Q: What does ML-r²SCAN shifted to the HSE06 gap give for AlF3 (aluminium fluoride) (space group Im-3, cubic)?
A: The direct absorption coefficient at 589 nm is 0.0 per μm.

Task: estimate the ML-r²SCAN+U shifted to the HSE06 gap result for CrInTl2F8 (space group Cmmm, orthorhombic).
Answer: direct absorption coefficient at 589 nm 0.0 per μm

Task: estimate the ML-r²SCAN shifted to the HSE06 gap result for NH4CuF3 (ammonium copper trifluoride) (space group Pna21, orthorhombic).
Answer: direct absorption coefficient at 589 nm 0.0 per μm

Task: estimate the ML-r²SCAN shifted to the HSE06 gap result for Sc2BP3O12 (space group P63/m).
Answer: direct absorption coefficient at 589 nm 0.0 per μm

Q: What does ML-r²SCAN shifted to the HSE06 gap+SOC give for Ca4Bi4Te3Se6O (space group Pm)?
A: The direct absorption coefficient at 589 nm is 39.7 per μm.

Task: estimate the ML-r²SCAN+rVV10 shifted to the HSE06 gap result for HgIn6Mg2Se6S6 (space group R-3m, rhombohedral).
Answer: direct absorption coefficient at 589 nm 3.1 per μm

Task: estimate the ML-r²SCAN+rVV10 shifted to the HSE06 gap result for YBi3Se6 (space group R-3, rhombohedral).
Answer: direct absorption coefficient at 589 nm 2.6 per μm

Q: What does ML-r²SCAN+U shifted to the HSE06 gap give for TiZr2MnO8 (space group Cmmm, orthorhombic)?
A: The direct absorption coefficient at 589 nm is 0.0 per μm.

Task: estimate the ML-r²SCAN+rVV10 shifted to the HSE06 gap result for C10H24Br2GeP2 (space group C2/c, monoclinic).
Answer: direct absorption coefficient at 589 nm 0.0 per μm

Task: estimate the ML-r²SCAN+U+rVV10 shifted to the HSE06 gap result for TcTlBr3 (space group Cmce, orthorhombic).
Answer: direct absorption coefficient at 589 nm 0.0 per μm

Q: What does ML-r²SCAN+rVV10 shifted to the HSE06 gap give for Ba2InTaS6 (space group P21/c)?
A: The direct absorption coefficient at 589 nm is 6.3 per μm.

Q: What does ML-r²SCAN shifted to the HSE06 gap+SOC give for Li2SrCaBr6 (space group R3)?
A: The direct absorption coefficient at 589 nm is 0.0 per μm.